Estimates for ideal, clean interfaces

When hexagonal pentatitanium trisilicide (10-11) with an orthorhombic IrGe (101) overlayer is calculated with ML-r²SCAN+rVV10, the work of separation W_sep is 4.21 J m⁻².
When orthorhombic La3TaO7 (001) with an antifluorite dirhodium phosphide (110) overlayer is calculated with ML-r²SCAN+rVV10 (remark: this method failed a lab check: work of separation), the work of separation W_sep is 1.46 J m⁻².
When orthorhombic CsCuO (100) with an orthorhombic scandium monogermanide (001) overlayer is calculated with ML-r²SCAN+rVV10 (remark: this method failed a lab check: work of separation), the work of separation W_sep is 1.09 J m⁻².
We ran ML-r²SCAN+rVV10 on a copper (001)/diamond-structured carbon (110) stack (remark: this method failed its lab check) and found that its work of separation W_sep is 3.29 J m⁻².
We ran ML-r²SCAN+rVV10 on cubic magnesium aluminate (100) with a fcc aluminum (100) overlayer (remark: this method failed a lab check: work of separation) and found that its work of separation W_sep is 1.85 J m⁻².
When tetragonal tantalum arsenide (101) with an orthorhombic platinum digermanide (110) overlayer is calculated with ML-r²SCAN+rVV10, the work of separation W_sep is 2.21 J m⁻².
We ran ML-r²SCAN+rVV10 on an yttrium (0001)/beryllium oxide (11−20) stack (remark: this method failed a lab check: a work of adhesion's change between two substrates) and found that its work of separation W_sep is 1.2 J m⁻².
We ran ML-r²SCAN+rVV10 on orthorhombic calcium bromide (010) with a C49 zirconium disilicide (001) overlayer (remark: this method failed a lab check: work of separation) and found that its work of separation W_sep is 0.41 J m⁻².
When Mo(110) on LiAlO2(100) (γ-LiAlO2 structure) is calculated with ML-r²SCAN+rVV10 (remark: this method failed a lab check: a work of adhesion's change between two substrates), the work of separation W_sep is 1.17 J m⁻².
When orthorhombic V3B4 (001) with a tetragonal titanium trialuminide (001) overlayer is calculated with ML-r²SCAN+rVV10, the work of separation W_sep is 4.13 J m⁻².
When a vanadium (110)/PtCoO2 (11−20) stack is calculated with ML-r²SCAN+rVV10 (remark: this method has passed no lab check, and failed one on pairs that react), the work of separation W_sep is 4.65 J m⁻².
When Pmc21 AlGaN2(110) [wurtzite (10-10)] on Fm-3m CaF2(111) is calculated with ML-r²SCAN+rVV10, the work of separation W_sep is 1.16 J m⁻².
When L21 Co2FeAl (110) with a rhombohedral arsenic (0001) overlayer is calculated with ML-r²SCAN+rVV10, the work of separation W_sep is 1.63 J m⁻².
When Fm-3m CdF2(110) on R-3m Sr3P2O8(0001) is calculated with ML-r²SCAN+rVV10, the work of separation W_sep is 0.85 J m⁻².
When P6/mmm LaGa2(0001) on Pm-3m CsBr(110) is calculated with ML-r²SCAN+rVV10 (remark: this method failed a lab check: work of separation), the work of separation W_sep is 0.46 J m⁻².
When P21/c MoO2(10-1) on Fdd2 Au2O3(010) is calculated with ML-r²SCAN+rVV10 (remark: this method failed a lab check: work of separation), the work of separation W_sep is 1.7 J m⁻².
When cubic strontium titanate (100) with a tetragonal AlInP2 (001) [zincblende (100)] overlayer is calculated with ML-r²SCAN+rVV10, the work of separation W_sep is 1.22 J m⁻².
We ran ML-r²SCAN+rVV10 on Pm-3m TbMg(110) on Fm-3m NaCl(100) (remark: this method failed a lab check: work of separation) and found that its work of separation W_sep is 0.34 J m⁻².
When Cmce Ga(001) on P-3m1 ZrSe2(0001) is calculated with ML-r²SCAN+rVV10 (remark: this method failed a lab check: work of separation), the work of separation W_sep is 0.51 J m⁻².
We ran ML-r²SCAN+rVV10 on orthorhombic Ba2ZnBi2 (110) with a tetragonal barium molybdate (112) overlayer and found that its work of separation W_sep is 0.43 J m⁻².
We ran ML-r²SCAN+rVV10 on tetragonal HgCdTe2 (100) [zincblende (110)] with an orthorhombic zirconium pentatelluride (021) overlayer (remark: this method failed a lab check: work of separation) and found that its work of separation W_sep is 0.2 J m⁻².
When a silver (001)/yttrium orthoaluminate (100) stack is calculated with ML-r²SCAN+rVV10 (remark: this method failed a lab check: a work of adhesion's change between two substrates), the work of separation W_sep is 0.93 J m⁻².
We ran ML-r²SCAN+rVV10 on rhombohedral copper aluminum oxide (11-20) with a tetragonal tin (110) overlayer (remark: this method failed a lab check: work of separation) and found that its work of separation W_sep is 0.88 J m⁻².
We ran ML-r²SCAN+rVV10 on hexagonal cobalt (0001) with an orthorhombic scandium monogermanide (111) overlayer and found that its work of separation W_sep is 2.97 J m⁻².
We ran ML-r²SCAN+rVV10 on hexagonal barium nickelate (10-10) with a hexagonal palladium silicide (11-21) overlayer (remark: this method failed a lab check: work of separation) and found that its work of separation W_sep is 1.2 J m⁻².
When I4/mmm NbPd3(001) on I41/a CaZnF4(001) is calculated with ML-r²SCAN+rVV10 (remark: this method failed a lab check: work of separation), the work of separation W_sep is 1.85 J m⁻².
When a lanthanum (111)/beryllium oxide (10−10) stack is calculated with ML-r²SCAN+rVV10 (remark: this method failed a lab check: a work of adhesion's change between two substrates), the work of separation W_sep is 0.85 J m⁻².
When cubic sodium sulfide (111) with a cubic silver chloride (100) overlayer is calculated with ML-r²SCAN+rVV10, the work of separation W_sep is 0.6 J m⁻².
When Sr(001) on ZrO2(111) (baddeleyite structure) is calculated with ML-r²SCAN+rVV10 (remark: this method failed a lab check: a work of adhesion's change between two substrates), the work of separation W_sep is 0.83 J m⁻².
We ran ML-r²SCAN+rVV10 on titanium dioxide (110) (P42/mnm) with a hexagonal Ru2B3 (10-10) overlayer (remark: this method failed a lab check: work of separation) and found that its work of separation W_sep is 1.76 J m⁻².
We ran ML-r²SCAN+rVV10 on hexagonal barium nickelate (11-20) with a hexagonal NbAu2 (10-11) overlayer (remark: this method failed a lab check: work of separation) and found that its work of separation W_sep is 2.36 J m⁻².
When a titanium aluminide (101)/sodium fluoride (001) stack is calculated with ML-r²SCAN+rVV10 (remark: this method failed a lab check: a work of adhesion's change between two substrates), the work of separation W_sep is 0.47 J m⁻².